ML estimates (not simulated directly):

triclinic F₂₁Li₄ScSrTe₃ (P1̄, #2) was studied in ML-r2SCAN, where its hole mass equals 10.2 m_e.